Estimated by a model fitted to DFT

According to ML-predicted r2SCAN+rVV10, GaN(100) [F-43m]/GaSb(100) [F-43m] has a work of interfacial separation of 3.02 J/m^2.
At the ML-predicted r2SCAN+rVV10 level, PmPo(100) [Fm-3m]/Ni3P(110) [I-4] shows a work of interfacial separation of 1.81 J/m^2.
According to ML-predicted r2SCAN+rVV10, VIr3(110) [Pm-3m]/Pd(100) [Fm-3m] has a work of interfacial separation of 5.03 J/m^2.
According to ML-predicted r2SCAN+rVV10, Cu3Al(001) [Pmmn]/Ba2ZnN2(001) [I4/mmm] (remark: this method failed a lab check: work of separation) has a work of interfacial separation of 1.73 J/m^2.
At the ML-predicted r2SCAN+rVV10 level, PdSi(011) covered by Rh(111) (remark: this method has passed no lab check, and failed one on pairs that react) shows a work of separation (WoS) of 3.92 J/m^2.
At the ML-predicted r2SCAN+rVV10 level, YPO4(100) covered by Pb(001) (remark: this method failed a lab check: a work of adhesion's change between two substrates) shows a work of separation (WoS) of 0.38 J/m^2.
According to ML-predicted r2SCAN+rVV10, LaRh(010) [Cmcm]/La2O2Te(102) [I4/mmm] (remark: this method failed a lab check: work of separation) has a work of interfacial separation of 0.88 J/m^2.
At the ML-predicted r2SCAN+rVV10 level, SrNbO3(100) [Pnma]/LaInO3(100) [Pnma] (remark: this method failed a lab check: work of separation) shows a work of interfacial separation of 2.77 J/m^2.
At the ML-predicted r2SCAN+rVV10 level, I4/mcm CuAl2(101) on I4/mmm NbGa3(101) shows a work of interfacial separation of 2.89 J/m^2.
At the ML-predicted r2SCAN+rVV10 level, ThRh3(111) [Pm-3m]/YCu5(0001) [P6/mmm] shows a work of interfacial separation of 3.76 J/m^2.
At the ML-predicted r2SCAN+rVV10 level, NaTaO3(010) covered by Sn(100) (remark: this method failed a lab check: a work of adhesion's change between two substrates) shows a work of separation (WoS) of 0.48 J/m^2.
At the ML-predicted r2SCAN+rVV10 level, Cu(100) [Fm-3m]/Ti3AlN(110) [Pm-3m] shows a work of interfacial separation of 3.7 J/m^2.